Machine-learning estimates, not calculations

Compound	Method	Remark	W_sep [J/m^2]
Fd-3m Ti2C(111) on Fm-3m Ca(111)	ML-predicted r2SCAN+rVV10	-	2.3
Cmcm Zr3AlN(001) on Pnnm RuP2(001)	ML-predicted r2SCAN+rVV10	this method failed a lab check: work of separation	3.5
tetragonal BaZrN2(001) grown on rhombohedral Sr2NI(0001)	ML-predicted r2SCAN+rVV10	-	0.3
trigonal Ta2C(0001) grown on cubic SrCl2(111)	ML-predicted r2SCAN+rVV10	this method failed a lab check: work of separation	0.7
C2/c Y2MoO6(100) on I-4 Cu2ZnSnS4(100)	ML-predicted r2SCAN+rVV10	-	1.4
Pnma GdScO3(001) on P63/m Si3N4(10-10)	ML-predicted r2SCAN+rVV10	-	2.8
cubic Yb(111) grown on cubic CdTe(100)	ML-predicted r2SCAN+rVV10	this method failed a lab check: work of separation	1.2
tetragonal AgLaOS(102) grown on cubic BaSnO3(110)	ML-predicted r2SCAN+rVV10	-	1.3
monoclinic Pd5B2(100) grown on cubic GaAs(110)	ML-predicted r2SCAN+rVV10	this method failed a lab check: work of separation	1.7
fcc Al(100) grown on orthorhombic InVO4(010)	ML-predicted r2SCAN+rVV10	this method failed a lab check: work of separation	1.7
TaN(10-10) [P-6m2] grown on tetragonal Pb2ZrTiO6(110) [perovskite (100)]	ML-predicted r2SCAN+rVV10	this method failed a lab check: work of separation	1.9
hexagonal MoN(11-20) grown on tetragonal Pt3Ge(101)	ML-predicted r2SCAN+rVV10	-	3.2
cubic SrHg(111) grown on rhombohedral LiCoO2(0001)	ML-predicted r2SCAN+rVV10	this method failed a lab check: work of separation	1.5
Cd(0001)/Sn-terminated Zr2SnC(0001) interface	ML-predicted r2SCAN+rVV10	this method has passed no lab check, and failed one on pairs that react	1.3
cubic KTaO3(110) grown on cubic MgAl2O4(110)	ML-predicted r2SCAN+rVV10	-	2.7
orthorhombic SiSe2(110) grown on hexagonal YCuO2(11-22)	ML-predicted r2SCAN+rVV10	-	0.5
rocksaline MgMoN2(10-12) grown on α-Li3N(10-10)	ML-predicted r2SCAN+rVV10	-	0.9
P3121 GaPO4(0001) on P312 SrGeTeO6(0001)	ML-predicted r2SCAN+rVV10	-	2
rhombohedral ZnTiO3(10-14) grown on cubic Y2O3(110)	ML-predicted r2SCAN+rVV10	-	1.7
F-43m CdS(100) on Pnma LaYO3(100)	ML-predicted r2SCAN+rVV10	-	0.9
Au(001)/Sr-terminated SrZrO3(101) interface	ML-predicted r2SCAN+rVV10	this method failed a lab check: a work of adhesion's change between two substrates	0.9
rhombohedral NiS(10-11) grown on cubic YPd3(100)	ML-predicted r2SCAN+rVV10	-	2.7
hexagonal NbN(10-11) grown on tetragonal Ba2ZnN2(001)	ML-predicted r2SCAN+rVV10	this method failed a lab check: work of separation	1.8
Fm-3m ZrN(100) on Pn-3m SiC2N4(110)	ML-predicted r2SCAN+rVV10	this method failed a lab check: work of separation	1.1
V(110)/B2O3(01−11) interface	ML-predicted r2SCAN+rVV10	this method failed a lab check: a work of adhesion's change between two substrates	1.4
P63/mmc Zn(0001) on P63/mmc RhTe(10-10)	ML-predicted r2SCAN+rVV10	-	0.8
hexagonal Ta2GaC(0001) grown on orthorhombic LaCrO3(001)	ML-predicted r2SCAN+rVV10	this method failed a lab check: work of separation	3.2
hexagonal Ta2AlC(0001) grown on monoclinic Pt5Se4(001)	ML-predicted r2SCAN+rVV10	-	3.1
tetragonal Sn(110) grown on cubic FeCo(110)	ML-predicted r2SCAN+rVV10	-	2.7
rhombohedral Ni3Se2(11-20) grown on oP10-CrB4(001)	ML-predicted r2SCAN+rVV10	-	3.5
β′-TaRu(101) grown on antifluorite Mg2Si(110)	ML-predicted r2SCAN+rVV10	this method failed a lab check: work of separation	3.2
trigonal Si3N4(10-10) grown on palmierite-type Sr3V2O8(01-12)	ML-predicted r2SCAN+rVV10	-	2.6